Estimates for ideal, clean interfaces

## RuSi (110) [P213] on CdF2 (110) [Fm-3m]
ML-predicted r²SCAN+rVV10 results
work of separation per unit area: 1.33 J/m²

## P63/mmc Lu(0001) on I4/mmm In(101)
ML-predicted r²SCAN+rVV10 results
work of separation per unit area: 2.42 J/m²